## Ir(001) on BaO(001) (rock salt structure)
ML-r2SCAN+rVV10 with HSE06 band edges results
Schottky barrier Φ_n: 1.61 eV

## Rh(111) on Ga2O3(010) (β-gallia structure)
ML-r2SCAN+rVV10 with HSE06 band edges results
Schottky barrier Φ_n: 1.39 eV

## Au(111) in contact with LaScO3(100)
ML-r2SCAN+rVV10 with HSE06 band edges results
Schottky barrier Φ_n: 3.16 eV

## Mo(110) in contact with YVO4(100)
ML-r2SCAN+rVV10 with HSE06 band edges results
Schottky barrier Φ_n: 0.36 eV